{"compound": "trigonal Sc3TlB5(0001)", "space_group": "P-3m1", "method": "an ML model of the study of adsorption in HSE06+D4 (starting from r²SCAN's structures)", "HSE06+D4 adsorption energy of hydrogen [eV]": -0.08}
{"compound": "monoclinic SbSiAsO6(33-1)", "space_group": "Cc", "method": "ML-RPBE", "RPBE-calculated adsorption energy E_ads for CO [eV]": -0.36}
{"compound": "orthorhombic V3Ni3Pt2(112)", "space_group": "Pmmm", "method": "ML-DFT-r2SCAN", "E_ads(O) from r2SCAN [eV]": -2.04}
{"compound": "tetragonal Sc2Co3Ta5(001)", "space_group": "I-4m2", "method": "ML-RPBE", "adsorption energy of atomic hydrogen at the GGA-RPBE level [eV]": -0.83}
{"compound": "triclinic Ga2C(001)", "space_group": "P-1", "method": "ML-RPBE", "adsorption energy of atomic hydrogen at the GGA-RPBE level [eV]": 0.11}
{"compound": "cubic zirconium(IV) carbide(110)", "space_group": "Fm-3m", "method": "ML-DFT-r2SCAN", "E_ads(O) from r2SCAN [eV]": -1.68}
{"compound": "tetragonal FeNi6Cu(102)", "space_group": "P4/mmm", "method": "ML-RPBE", "adsorption energy of atomic hydrogen at the GGA-RPBE level [eV]": -0.47}
{"compound": "ScPr2Br2", "space_group": "R-3m", "system": "(10-14) surface", "method": "ML-RPBE", "adsorption energy of atomic nitrogen at the GGA-RPBE level [eV]": -2.07}
{"compound": "CaCo2Zn3", "space_group": "P6/mmm", "system": "(10-10) surface", "method": "ML-RPBE", "adsorption energy of atomic hydrogen at the GGA-RPBE level [eV]": -0.47}
{"compound": "trigonal NbAu3Al2(0001)", "space_group": "P-3m1", "method": "ML-RPBE", "adsorption energy of atomic hydrogen at the GGA-RPBE level [eV]": 0.35}
{"compound": "rhombohedral Ni2PtSn4(0001)", "space_group": "R-3m", "method": "ML-RPBE", "adsorption energy of atomic oxygen at the GGA-RPBE level [eV]": 1.24}
{"compound": "IrRh2Au", "space_group": "P4/mmm", "system": "(111) surface", "method": "an ML model of the study of adsorption in HSE06+D4 (starting from r²SCAN's structures)", "energy of adsorption of OH from the D4-corrected HSE06 hybrid functional [eV]": 0.20}